La4In7Sn7Au2 in I4/mmm, tetragonal, (In_La + La_In) defect complex, charge: 0
functional: ML-r²SCAN
ΔE for site exchange of a nearby atom pair: 1.1 eV

Cu4ZnO3 in P1, triclinic, (O_Zn + Zn_O) defect complex, charge: 0
functional: ML-r²SCAN
ΔE for site exchange of a nearby atom pair: 3.3 eV

SrCuAsH in I4mm, Sr and As on each other's sites, charge: 0
functional: ML-r2SCAN+rVV10
ΔE for site exchange of a nearby atom pair: 5.1 eV

HfTaMo in Imma, orthorhombic, (Ta_Mo + Mo_Ta) defect complex, charge: 0
functional: ML-r²SCAN
ΔE for site exchange of a nearby atom pair: 0.1 eV

HfNiIr2 in P4/mmm, tetragonal, (Ir_Hf + Hf_Ir) defect complex, charge: 0
functional: ML-r²SCAN
ΔE for site exchange of a nearby atom pair: 2.8 eV

Y3MnFe5Ni12 in C222, Ni and Y on each other's sites, charge: 0
functional: ML-r²SCAN
ΔE for site exchange of a nearby atom pair: 2.4 eV

ordered Cd0.5Zn0.5Te in I-42d, tetragonal, (Cd_Zn + Zn_Cd) defect complex, charge: 0
functional: ML-r2SCAN+rVV10
ΔE for site exchange of a nearby atom pair: 0.0 eV

NiB32As32 in P-43m, cubic, (As_Ni + Ni_As) defect complex, charge: 0
functional: ML-r²SCAN
ΔE for site exchange of a nearby atom pair: 3.8 eV

HfMgSc3Zn2Rh in Imm2, orthorhombic, (Zn_Rh + Rh_Zn) defect complex, charge: 0
functional: ML-r²SCAN
ΔE for site exchange of a nearby atom pair: 0.1 eV

NbCr2MnP2 in P4mm, tetragonal, (Mn_Nb + Nb_Mn) defect complex, charge: 0
functional: ML-r²SCAN
ΔE for site exchange of a nearby atom pair: 0.8 eV

LaCu2Al3 in P6/mmm, hexagonal, (Cu_Al + Al_Cu) defect complex, charge: 0
functional: ML-r²SCAN
ΔE for site exchange of a nearby atom pair: 0.5 eV

BeZnSnGeP4 in I-4, tetragonal, (Sn_P + P_Sn) defect complex, charge: 0
functional: ML-r²SCAN
ΔE for site exchange of a nearby atom pair: 2.0 eV

LaIrIn in Pnma, orthorhombic, (In_Ir + Ir_In) defect complex, charge: 0
functional: ML-r²SCAN
ΔE for site exchange of a nearby atom pair: 1.5 eV

C9H21Cl2N3OPt in P-1, triclinic, (Cl_O + O_Cl) defect complex, charge: 0
functional: ML-r2SCAN+rVV10
ΔE for site exchange of a nearby atom pair: 2.2 eV

Y12Zn4SnTe2O29 in C2/m, monoclinic, (Te_Y + Y_Te) defect complex, charge: 0
functional: ML-r²SCAN
ΔE for site exchange of a nearby atom pair: 1.6 eV

C16H12Ga2N8 in P-1, C and N on each other's sites, charge: 0
functional: ML-r2SCAN+rVV10
ΔE for site exchange of a nearby atom pair: 0.7 eV

Mn7GaN in P4mm, tetragonal, (Ga_N + N_Ga) defect complex, charge: 0
functional: ML-r²SCAN
ΔE for site exchange of a nearby atom pair: 2.5 eV

LiAlGe2P4 in Pc, monoclinic, (Al_Li + Li_Al) defect complex, charge: 0
functional: ML-r2SCAN+rVV10
ΔE for site exchange of a nearby atom pair: 0.9 eV

P2S3 in C2/m, monoclinic, (P_S + S_P) defect complex, charge: 0
functional: ML-r2SCAN+rVV10
ΔE for site exchange of a nearby atom pair: 2.3 eV

F2AsO6 in C2/c, F and As on each other's sites, charge: 0
functional: ML-r²SCAN
ΔE for site exchange of a nearby atom pair: 4.5 eV

GdV in P21/c, monoclinic, one vanadium and one gadolinium atom with their lattice sites swapped, charge: 0
functional: ML-r2SCAN+rVV10
ΔE for site exchange of a nearby atom pair: 1.9 eV

La6SnGe2Pt24 in Fmmm, orthorhombic, (Pt_La + La_Pt) defect complex, charge: 0
functional: ML-r²SCAN
ΔE for site exchange of a nearby atom pair: 3.7 eV

Hf3MnFe2Si3 in P1, Mn and Hf on each other's sites, charge: 0
functional: ML-r²SCAN
ΔE for site exchange of a nearby atom pair: 1.5 eV

Pt2Al3 in P-3m1, Al and Pt on each other's sites, charge: 0
functional: ML-r²SCAN
ΔE for site exchange of a nearby atom pair: 2.8 eV